Estimates for ideal, clean interfaces

Cmcm NiB(010) on P42/mnm SnO2(110) by estimated r2SCAN+rVV10 (remark: this method failed a lab check: work of separation) → work of separation per unit area 1.26 J/m²
P-6m2 WN(10-10) on Fm-3m LaBi(100) by estimated r2SCAN+rVV10 → work of separation per unit area 1.43 J/m²
CoGa3(100) with a Ni3P(110) overlayer by estimated r2SCAN+rVV10 → work of separation per unit area 2.57 J/m²
P4/mmm TiAl(110) on Fdd2 PdF4(100) by estimated r2SCAN+rVV10 (remark: this method failed a lab check: work of separation) → work of separation per unit area 6.74 J/m²
InAs(100) with a PtGe2(010) overlayer by estimated r2SCAN+rVV10 (remark: this method failed a lab check: work of separation) → work of separation per unit area 1.02 J/m²
Mo(100) with a NbAu2(11-20) overlayer by estimated r2SCAN+rVV10 → work of separation per unit area 4.16 J/m²
BaCu2O2(100) with an As(0001) overlayer by estimated r2SCAN+rVV10 (remark: this method failed a lab check: work of separation) → work of separation per unit area 0.64 J/m²
R-3 Y6WO12(11-20) on R3m MoS2(0001) by estimated r2SCAN+rVV10 → work of separation per unit area 0.44 J/m²
Pm-3n V3Ge(111) on P63/mmc GaSe(0001) by estimated r2SCAN+rVV10 (remark: this method failed a lab check: work of separation) → work of separation per unit area 1.87 J/m²
SrPd5(0001) with a SrHg(111) overlayer by estimated r2SCAN+rVV10 → work of separation per unit area 3.49 J/m²
P6/mmm NbB2(0001) on P-3m1 SrZn2P2(10-11) by estimated r2SCAN+rVV10 (remark: this method failed a lab check: work of separation) → work of separation per unit area 2.1 J/m²
Ba2Nb5O9(001) with an YP(100) overlayer by estimated r2SCAN+rVV10 → work of separation per unit area 1.68 J/m²
film of TiN(001) on CdF2(111) by estimated r2SCAN+rVV10 (remark: this method failed a lab check: a work of adhesion's change between two substrates) → interface separation energy 1.13 J/m²
Ca2SnO4(101) with a Nb(110) overlayer by estimated r2SCAN+rVV10 (remark: this method failed a lab check: work of separation) → work of separation per unit area 2.2 J/m²
HfSiO4(101) with a hexagonal YSi2(10-11) overlayer by estimated r2SCAN+rVV10 (remark: this method failed a lab check: work of separation) → work of separation per unit area 1.07 J/m²
A15 W(100) with a TmAu(110) overlayer by estimated r2SCAN+rVV10 → work of separation per unit area 3.62 J/m²